All values below are estimates from a machine-learned model of what the named method would give, not calculations or measurements. Some random noise has been added.

Here the binding energy for the nearest-neighbour pair of a substitutional Y atom and Sn at a site normally held by Ge in Ge (remark: all defects neutral) is given by estimated HSE06 as 0.78 eV.
For the complex formed when Pd at an interstitial site joins a monovacancy with one Sb substituted in its first shell in silicon, estimated HSE06 gives the attachment energy (one extra neutral interstitial joining a neutral cluster, positive if bound) as 3.3 eV.
Estimated HSE06 puts the binding energy (separated minus paired, all defects neutral) for substitutional S as a nearest neighbour of a single As atom replacing Ge in Ge at 1.0 eV.
The binding energy (energy released when two neutral defects form a neutral pair) obtained with estimated HSE06 for a defect pair in Si with a single Zn atom replacing Si next to Mo at an interstitial site is about 1.9 eV.
In the estimated HSE06 description of the Li interstitial and interstitial Cu on neighbouring sites in SiGe, ordered as zinc blende (the real alloy is random), the pair binding strength (energy by which the neutral pair lies below its separate neutral constituents) is about 0.5 eV.
For one Mn atom in an interstitial position held at a complex of one vacancy and one Sb on adjoining lattice sites in silicon (remark: all defects neutral), the estimated HSE06 binding energy of the added interstitial is 3.2 eV.
Estimated HSE06 puts the pair dissociation energy (energy needed to split the neutral pair into isolated neutral defects) for the nearest-neighbour configuration of substitutional B on the Si site and Ni on the Si sublattice in SiGe (F-43m) at about -0.01 eV.
Entry for the Pd_i defect trapped by a monovacancy with three Sb substituted in its first shell in germanium: estimated HSE06 capture energy (drop in energy on adding one neutral interstitial to the neutral cluster) = 1.7 eV.
Modelling an extra S atom between lattice sites and the B interstitial side by side in Ge (Fd-3m) with estimated HSE06, one finds that the binding energy (neutral pair relative to its separate neutral parts, positive if bound) is 1.4 eV.
Within the estimated HSE06 approximation, the total vacancy-dopant binding energy for the vacancy-centred BSn3V cluster in Ge (remark: all defects neutral) takes the value 1.9 eV.
